Surrogate-model predictions

ML-HSE06 predicts that Fe occupying one Hf site and Re at a site normally held by Hf on neighbouring sites in monoclinic HfO2 has a binding energy for Fe_Hf(-1) + Re_Hf(+3) → Fe_Hf–Re_Hf(+2) of 0.74 eV.
estimated HSE06 predicts that C on O's site next to Ta on Ga's site in monoclinic Ga2O3 has an energy lowering upon pairing, C_O(0) + Ta_Ga(+2) → C_O–Ta_Ga(+2) of 0.09 eV.
ML-estimated HSE06 gives Sn in place of one C atom beside Be in place of one Si atom in 4H-SiC a pair binding energy at total charge +3 of 3.54 eV.